Estimates for ideal, clean interfaces

ML-estimated r2SCAN+rVV10 predicts that cubic CoAl(100) grown on tetragonal Pb₂ZrTiO₆(110) [perovskite (100)] (remark: this method failed a lab check: work of separation) has a work of separation of 3.81 J/m^2.

ML-estimated r2SCAN+rVV10 gives Pm-3n Mo3Ge(110) on Pn-3m Ag2O(110) (remark: this method failed a lab check: work of separation) a work of separation of 4.7 J/m^2.

ML-estimated r2SCAN+rVV10 predicts that body-centered cubic Nb(100) grown on cubic Mo₃Ge(100) has a work of separation of 4.61 J/m^2.

ML-estimated r2SCAN+rVV10 predicts that D03-ordered Fe₃Al(100) grown on cubic GaN(110) (remark: this method failed a lab check: work of separation) has a work of separation of 2.97 J/m^2.

ML-estimated r2SCAN+rVV10 gives a RuAl(110)/lithium niobate-type LiNbO₃(11−20) stack (remark: this method failed a lab check: a work of adhesion's change between two substrates) a work of separation of 1.54 J/m^2.

ML-estimated r2SCAN+rVV10 predicts that I4/mmm In(101) on P-6m2 MoP(10-10) has a work of separation of 1.44 J/m^2.

ML-estimated r2SCAN+rVV10 gives Ibam Na3AgO2(110) on Fm-3m SrF2(110) a work of separation of 1.01 J/m^2.

ML-estimated r2SCAN+rVV10 gives tetragonal MnPd(110) grown on α-Ga(001) a work of separation of 2.65 J/m^2.